Crystal  Symmetry  Method  Result
lanthanum silver carbide La8Ag2C  C2/m, no. 12  ML-r²SCAN, quasi-harmonic to first order  average linear CTE at room temperature (r2SCAN) 11.3 10⁻⁶/K
Ca5Mg9Sn7Pt  R3m  ML-DFT (r2SCAN)  average linear thermal expansion coefficient at room temperature 15.8 10⁻⁶/K
Mg5Al2Bi6 intermetallic  Pbam, no. 55  ML-r²SCAN+rVV10, quasi-harmonic to first order  average linear CTE at room temperature (r2SCAN) 17.4 10⁻⁶/K
AcLaFe2P2N  Pmmn, no. 59  ML-r²SCAN, quasi-harmonic to first order  average linear CTE at room temperature (r2SCAN) 10.0 10⁻⁶/K
ordered Cd0.5Zn0.5Se  P3m1, no. 156  ML-DFT (r2SCAN)  average linear thermal expansion coefficient at room temperature 6.2 10⁻⁶/K
PdTe  P63/mmc  ML-r²SCAN, quasi-harmonic to first order  average linear CTE at room temperature (r2SCAN) 14.9 10⁻⁶/K
YScNb2Ni16B4  C2  ML-r²SCAN, quasi-harmonic to first order  average linear CTE at room temperature (r2SCAN) 9.5 10⁻⁶/K
hafnium carbodiimide  Pbcn, no. 60  ML-DFT (r2SCAN)  average linear thermal expansion coefficient at room temperature 5.6 10⁻⁶/K
LiTb4Ga6Al6 intermetallic  Im-3m, no. 229  ML-r²SCAN, quasi-harmonic to first order  average linear CTE at room temperature (r2SCAN) 15.2 10⁻⁶/K
Ca2Pd2In intermetallic  C2/c, no. 15  ML-r²SCAN, quasi-harmonic to first order  average linear CTE at room temperature (r2SCAN) 14.5 10⁻⁶/K
cadmium(II) selenide  P3m1, no. 156  ML-DFT (r2SCAN)  average linear thermal expansion coefficient at room temperature 4.1 10⁻⁶/K
C12H7NO3  P-1, no. 2  ML-DFT (r2SCAN)  average linear thermal expansion coefficient at room temperature 18.9 10⁻⁶/K
D03 Fe3Ge  -  ML-DFT (r2SCAN)  average linear thermal expansion coefficient at room temperature 17.1 10⁻⁶/K
Pa4ZnGa2 intermetallic  R3m, no. 160  ML-r²SCAN, quasi-harmonic to first order  average linear CTE at room temperature (r2SCAN) 10.0 10⁻⁶/K
Ba2SiTeO6  Fm-3m, no. 225  ML-DFT (r2SCAN)  average linear thermal expansion coefficient at room temperature 13.8 10⁻⁶/K
Ca2ScAsS2  Cmm2, no. 35  ML-r²SCAN+rVV10, quasi-harmonic to first order  average linear CTE at room temperature (r2SCAN) 12.7 10⁻⁶/K